Predictions of a model fitted to DFT for possibly hypothetical materials.

Pd(001) on ScN(001) (rock salt structure) by ML-r2SCAN+rVV10 with HSE06 band edges → n-type Schottky barrier height 0.22 eV
NaTa0.25Sb0.75O3/PbZr0.25Ti0.75O3, (001) orientation, at the in-plane lattice constant of Ca0.5Pb0.5Zr0.5Sn0.5O3 by an ML model of a dielectric-dependent hybrid + SOC (remark: this method failed a lab check) → ΔEc (PbZr0.25Ti0.75O3 relative to NaTa0.25Sb0.75O3) 0.39 eV